Estimates for ideal, clean interfaces

Within estimated r2SCAN+rVV10, tetragonal TiGa3(101) on a tetragonal NiSi3P4(100) substrate (remark: this method failed a lab check: work of separation) is found to have an interface separation energy of 2.5 J m⁻².
Within estimated r2SCAN+rVV10, cubic MgPd(110) on a cubic YZn(111) substrate is found to have an interface separation energy of 2.4 J m⁻².
Within estimated r2SCAN+rVV10, cubic SrTl(110) on a cubic HfRu(100) substrate is found to have an interface separation energy of 2.7 J m⁻².
Within estimated r2SCAN+rVV10, the V(110)/Y-terminated YB2(0001) interface (remark: this method has passed no lab check, and failed one on pairs that react) is found to have a work of interfacial separation per unit area of 3 J m⁻².
tetragonal V3B2(100) on a lorándite TlAsS2(001) substrate was studied in estimated r2SCAN+rVV10 (remark: this method failed a lab check: work of separation), where its interface separation energy equals 3.3 J m⁻².
Within estimated r2SCAN+rVV10, B2 TbMg(110) on a cubic GaSb(110) substrate (remark: this method failed a lab check: work of separation) is found to have an interface separation energy of 1.7 J m⁻².
Ni(001) on LaScO3(100) (orthorhombic perovskite structure) was studied in estimated r2SCAN+rVV10 (remark: this method failed a lab check: a work of adhesion's change between two substrates), where its work of interfacial separation per unit area equals 1.8 J m⁻².
λ-LaBO3(101) on an orthorhombic ScAlN2(010) [wurtzite (10-10)] substrate was studied in estimated r2SCAN+rVV10, where its interface separation energy equals 1.8 J m⁻².
cubic Fe(100) on a rock-salt KF(100) substrate was studied in estimated r2SCAN+rVV10 (remark: this method failed a lab check: work of separation), where its interface separation energy equals 0.1 J m⁻².
Within estimated r2SCAN+rVV10, cubic ZrIr3(100) on a tetragonal KrF2(101) substrate (remark: this method failed a lab check: work of separation) is found to have an interface separation energy of 4.7 J m⁻².
Within estimated r2SCAN+rVV10, hexagonal LaCu2(0001) on a cubic Laves phase YPt2(110) substrate is found to have an interface separation energy of 3.2 J m⁻².
P4/mmm Ca3BN3(110) on R-3 NaBiO3(0001) was studied in estimated r2SCAN+rVV10, where its interface separation energy equals 1.3 J m⁻².
tetragonal LaOCl(001) on a tetragonal Ca4As2O(001) substrate was studied in estimated r2SCAN+rVV10, where its interface separation energy equals 0.3 J m⁻².
Within estimated r2SCAN+rVV10, Mg(0001) on ZrSiO4(101) (zircon structure) (remark: this method failed a lab check: a work of adhesion's change between two substrates) is found to have a work of interfacial separation per unit area of 1.3 J m⁻².
trigonal Ta2C(0001) on a tetragonal BaSe3(100) substrate was studied in estimated r2SCAN+rVV10 (remark: this method failed a lab check: work of separation), where its interface separation energy equals 3.8 J m⁻².
Within estimated r2SCAN+rVV10, Pm-3m KTaO3(110) on Pnma SrSnO3(001) is found to have an interface separation energy of 3 J m⁻².
Within estimated r2SCAN+rVV10, cubic V3Si(110) on a cubic Na2S(110) substrate (remark: this method failed a lab check: work of separation) is found to have an interface separation energy of 1.5 J m⁻².
spinel Mg2GeO4(111) on an orthorhombic SrZnO2(001) substrate was studied in estimated r2SCAN+rVV10, where its interface separation energy equals 2.7 J m⁻².
Within estimated r2SCAN+rVV10, P-3m1 Ti2O(0001) on Cmcm Hf3AlN(001) is found to have an interface separation energy of 3.8 J m⁻².
Im-3m Cr(100) on Fm-3m NdTe(100) was studied in estimated r2SCAN+rVV10, where its interface separation energy equals 1.5 J m⁻².
P6322 Ni3N(10-11) on I4/mmm OsAl2(101) was studied in estimated r2SCAN+rVV10 (remark: this method failed a lab check: work of separation), where its interface separation energy equals 4.8 J m⁻².
hexagonal NbN(10-10) on a cubic ZnGa2O4(110) substrate was studied in estimated r2SCAN+rVV10 (remark: this method failed a lab check: work of separation), where its interface separation energy equals 1.2 J m⁻².
Within estimated r2SCAN+rVV10, cubic CoGa(111) on a monoclinic NbSe3(10-1) substrate is found to have an interface separation energy of 1.6 J m⁻².
Within estimated r2SCAN+rVV10, cubic LaSn3(110) on an ε-ZnO2H2(001) substrate (remark: this method failed a lab check: work of separation) is found to have an interface separation energy of 1.2 J m⁻².